## rhombohedral YPd₄In₂Ga(10-11) slab [R-3m, #166]
ML-r2SCAN results
surface energy: 1.17 J/m^2

## MgScAl2AgPo6 [P-4m2], (113) surface
ML-r2SCAN+rVV10 results
surface energy: 0.41 J/m^2

## rhombohedral PrNdTe₂(0001) slab [R-3m, #166]
ML-r2SCAN results
surface energy: 0.87 J/m^2

## monoclinic La₃Cr₄GaC₅(120) slab [P2, #3]
ML-r2SCAN results
surface energy: 1.41 J/m^2